Rough figures, taken from calculations and perturbed at random

When the 1NN complex of one Si atom in place of a host Hf atom with substitutional Nb on the Hf site in monoclinic HfO2 [P21/c] is calculated with approximate HSE06, the energy lowering upon pairing, Nb_Hf(-1) + Si_Hf(0) → Nb_Hf–Si_Hf(-1) is 0.59 eV.
We ran approximate HSE06 on the B_Ga-In_Ga complex in wurtzite GaN and found that its binding energy (positive if they attract) (B_Ga(+1) + In_Ga(0) → B_Ga–In_Ga(+1)) is -0.11 eV.